Predictions of a model fitted to DFT for known or invented materials (not calculations).

BaAt2 in P-3m1 by ML-r2SCAN+rVV10 => predicted direct gap E_g,dir with spin-orbit coupling included 2.7 eV
triclinic KSb₂Cl₇ in P-1 by ML-HSE06 => predicted direct gap E_g,dir with spin-orbit coupling included 4.3 eV